Output of a DFT surrogate for known or invented materials (not simulated directly)

Al2SbP (P-4m2), Al migration by the vacancy mechanism, charge: 3, path: the easiest / ML-r2SCAN+rVV10 on a learned potential's paths / migration energy: 1.25 eV
BiAsTeSeS (R3m, no. 160), interstitial Te (Teᵢ) diffusion, ion charge: 3, path: the easiest / ML-r2SCAN+rVV10 on a learned potential's paths / migration energy: 0.38 eV
CdCaTe₂ (I4₁/amd, no. 141), Ca diffusion via vacancies, ion charge: 2, path: the easiest / ML-r2SCAN+rVV10 on a learned potential's paths / migration energy: 1.15 eV
La₂CaO₄ (Pnma, no. 62), Ca diffusion via vacancies, ion charge: 2, path: the easiest / ML-HSE06 on a learned potential's paths / migration energy: 0.83 eV
Ga₄PSe₁₀S (P222₁, no. 17), Ga diffusion via vacancies, ion charge: 1, path: the easiest / ML-HSE06 on a learned potential's paths / migration energy: 0.98 eV
Y₂Ge₂O₇ (P2₁/c, no. 14), Y diffusion via vacancies, ion charge: 3, path: the easiest / ML-r2SCAN on a learned potential's paths / migration energy: 1.74 eV
NaC₄ (C2/m, no. 12), Na diffusion via vacancies, path: the easiest / ML-r2SCAN on a learned potential's paths / migration energy: 0.48 eV
Bi2OSe2 (P4/nmm), Bi migration by the vacancy mechanism, charge: 2, path: the easiest / ML-r2SCAN on a learned potential's paths / migration energy: 0.76 eV
RhB (P-6m2), B migration by the vacancy mechanism, path: the easiest / ML-r2SCAN on a learned potential's paths / migration energy: 0.90 eV
SnGaTm (P6̄2m, no. 189), interstitial Ga (Gaᵢ) diffusion, path: the easiest / ML-r2SCAN on a learned potential's paths / migration energy: 0.39 eV
CuTi₂ (I4/mmm, no. 139), Ti diffusion via vacancies, path: the easiest / ML-r2SCAN on a learned potential's paths / migration energy: 0.55 eV
Zn (I4₁/amd, no. 141), Zn diffusion via vacancies, path: the easiest / ML-r2SCAN on a learned potential's paths / migration energy: 0.19 eV
In (I4/mmm, no. 139), interstitial In (Inᵢ) diffusion, path: the easiest / ML-r2SCAN on a learned potential's paths / migration energy: 0.01 eV
LaLi₃S₃ (R3̄, no. 148), Li diffusion via vacancies, ion charge: 2, path: the easiest / ML-r2SCAN on a learned potential's paths / migration energy: 0.66 eV
V5SiC2 (R-3m), C migration by the vacancy mechanism, path: the easiest / ML-r2SCAN on a learned potential's paths / migration energy: 2.84 eV
Al₂MgO₄ (Cm, no. 8), Mg diffusion via vacancies, ion charge: 2, path: the easiest / ML-r2SCAN on a learned potential's paths / migration energy: 0.85 eV
KTiC₂N₄ (P3̄m1, no. 164), Ti diffusion via vacancies, ion charge: 3, path: the easiest / ML-r2SCAN on a learned potential's paths / migration energy: 2.14 eV
AgTmSe2 (I-42d), Ag migration by the interstitial mechanism, charge: 1, path: the easiest / ML-HSE06 on a learned potential's paths / migration energy: 0.08 eV
Zn2MnTa2O8 (C2/c), Zn migration by the vacancy mechanism, charge: 2, path: the easiest / ML-r2SCAN+U on a learned potential's paths / migration energy: 0.74 eV
Au₂Ta₃ (I4/mmm, no. 139), interstitial Ta (Taᵢ) diffusion, path: the easiest / ML-r2SCAN on a learned potential's paths / migration energy: 0.36 eV
GaAuN₂ (Pna2₁, no. 33), Ga diffusion via vacancies, ion charge: 3, path: the easiest / ML-r2SCAN on a learned potential's paths / migration energy: 1.61 eV
SrLuAgS3 (C2/m), Ag migration by the interstitial mechanism, charge: 1, path: the easiest / ML-HSE06 on a learned potential's paths / migration energy: 0.27 eV
AlSr (P2₁3, no. 198), interstitial Al (Alᵢ) diffusion, path: the easiest / ML-r2SCAN on a learned potential's paths / migration energy: 0.52 eV
PtS (P42/m), Pt migration by the vacancy mechanism, charge: 2, path: the easiest / ML-r2SCAN on a learned potential's paths / migration energy: 2.25 eV